Estimated by a model fitted to DFT

P4/mcc TaTe4(110) on P21/m TiS3(10-1) by ML-estimated r2SCAN+rVV10 (remark: this method failed a lab check: work of separation) → work of separation 0.27 J/m2
tetragonal SnO2(110) covered by cubic MgTe2(110) by ML-estimated r2SCAN+rVV10 → work of separation 1.55 J/m2
hexagonal WN(0001) covered by hexagonal TiB2(10-11) by ML-estimated r2SCAN+rVV10 → work of separation 5.33 J/m2
hexagonal BaAgP(0001) covered by orthorhombic Ag3PSe4(010) by ML-estimated r2SCAN+rVV10 → work of separation 0.69 J/m2
tetragonal Si3Ge(210) [diamond structure (310)] covered by tetragonal ZrH2(101) by ML-estimated r2SCAN+rVV10 (remark: this method failed a lab check: work of separation) → work of separation 1.9 J/m2
tetragonal Y2BiO2(103) covered by hexagonal RhTe(10-10) by ML-estimated r2SCAN+rVV10 → work of separation 0.69 J/m2
orthorhombic MoGe2(001) covered by tetragonal WB(001) by ML-estimated r2SCAN+rVV10 → work of separation 3.43 J/m2
orthorhombic PbZrO3(001) covered by orthorhombic TiB(001) by ML-estimated r2SCAN+rVV10 (remark: this method failed a lab check: work of separation) → work of separation 3.38 J/m2
cubic ZrOS(110) covered by cubic VFeSb(110) by ML-estimated r2SCAN+rVV10 → work of separation 2.1 J/m2
Au(111) on Nb-ended Nb2AlC(0001) (211 MAX structure) by ML-estimated r2SCAN+rVV10 (remark: this method has passed no lab check, and failed one on pairs that react) → work of separation 4.16 J/m2
cubic SrF2(111) covered by monoclinic CuAl(001) by ML-estimated r2SCAN+rVV10 (remark: this method failed a lab check: work of separation) → work of separation 0.6 J/m2
NiAl(110) on an AlF3(01−12) substrate by ML-estimated r2SCAN+rVV10 (remark: this method failed a lab check: a work of adhesion's change between two substrates) → work of separation 0.39 J/m2
cubic BaZrO3(110) covered by tetragonal ThOSe(001) by ML-estimated r2SCAN+rVV10 → work of separation 1.11 J/m2
cubic NdSe(100) covered by cubic LaB6(111) by ML-estimated r2SCAN+rVV10 → work of separation 1.24 J/m2
orthorhombic Ca2Sn(100) covered by tetragonal NbAs(001) by ML-estimated r2SCAN+rVV10 (remark: this method failed a lab check: work of separation) → work of separation 1.91 J/m2
P63/mmc WSe2(0001) on R-3m CuGaO2(01-12) by ML-estimated r2SCAN+rVV10 → work of separation 0.42 J/m2
Ir(001) on a MoO2(−101) substrate by ML-estimated r2SCAN+rVV10 (remark: this method has passed no lab check, and failed one on pairs that react) → work of separation 2.41 J/m2
trigonal CaMg2N2(0001) covered by monoclinic TaAs2(20-1) by ML-estimated r2SCAN+rVV10 (remark: this method failed a lab check: work of separation) → work of separation 1 J/m2
hexagonal Dy(10-11) covered by cubic HfN(100) by ML-estimated r2SCAN+rVV10 → work of separation 2.36 J/m2
orthorhombic Pd3Te2(110) covered by cubic Li(110) by ML-estimated r2SCAN+rVV10 → work of separation 2.16 J/m2
Pm-3m SmRh(110) on Fm-3m Ag(100) by ML-estimated r2SCAN+rVV10 → work of separation 2.29 J/m2
P6/mmm ThNi2(10-10) on P21/c SrNb2O6(011) by ML-estimated r2SCAN+rVV10 (remark: this method failed a lab check: work of separation) → work of separation 1.55 J/m2
Pm-3m RuAl(100) on P4/nmm SrTiN2(001) by ML-estimated r2SCAN+rVV10 (remark: this method failed a lab check: work of separation) → work of separation 2.11 J/m2
cubic TmTl(100) covered by hexagonal Ta3AlC2(0001) by ML-estimated r2SCAN+rVV10 → work of separation 3.42 J/m2